an ML model of a dielectric-dependent hybrid + SOC predicts that β-AlIn0.25Ga0.75O3/β-AlIn0.5Ga0.5O3 on β-Al0.25Ga1.75O3(−201) (remark: this method failed a lab check) has a valence-band edge of β-AlIn0.25Ga0.75O3 above that of β-AlIn0.5Ga0.5O3 of -0.30 eV.

an ML model of a dielectric-dependent hybrid + SOC predicts that the β-AlGaO3/β-AlInxGa1−xO3 (x = 0.5) interface (substrate: β-Al1.5Ga0.5O3(−201)) (remark: this method failed a lab check) has a conduction-band edge of β-AlIn0.5Ga0.5O3 above that of β-AlGaO3 of -0.79 eV.

ML-r2SCAN+rVV10 predicts that orthorhombic Ba2PdF6(100) covered by hexagonal Ru(10-10), lattice match 2 (remark: this method failed a lab check) has an interface separation energy of 1.02 J/m2.

ML-r2SCAN gives ZnLu2B28 (space group P1) a predicted E_g of 0.34 eV.